1. Ba<sub>2</sub>Cu<sub>3</sub>Ga<sub>5</sub> (R3m): ML-r2SCAN+rVV10 cohesive energy 3.54 eV/atom
2. Hf<sub>5</sub>Y<sub>4</sub>Zr<sub>10</sub> (P2/m): ML-r2SCAN cohesive energy 5.49 eV/atom
3. B<sub>8</sub>GaNi<sub>9</sub> (Cmcm): ML-r2SCAN cohesive energy 5.50 eV/atom
4. SrNi2Sn2 (C2/m): ML-r2SCAN cohesive energy 3.92 eV/atom
5. AlHgLiSe5Zn2 (P1, #1): ML-r2SCAN+rVV10 cohesive energy 3.15 eV/atom
6. In<sub>2</sub>Se<sub>2</sub>Te<sub>2</sub>Zn (C2): ML-r2SCAN+rVV10 cohesive energy 3.08 eV/atom
7. Mo2Te3 (P63/mcm): ML-r2SCAN cohesive energy 3.74 eV/atom
8. FeN<sub>12</sub>Si<sub>2</sub> (Pnma): ML-r2SCAN cohesive energy 4.60 eV/atom
9. Cu<sub>6</sub>GeNbTe<sub>8</sub> (P-4m2): ML-r2SCAN+rVV10 cohesive energy 3.65 eV/atom
10. LiPbYb (P-6m2): ML-r2SCAN cohesive energy 2.69 eV/atom
11. AsAuCr<sub>2</sub> (P-6m2): ML-r2SCAN cohesive energy 3.46 eV/atom
12. Ba<sub>3</sub>Ir<sub>2</sub>Rh<sub>7</sub> (P2/m): ML-r2SCAN cohesive energy 5.00 eV/atom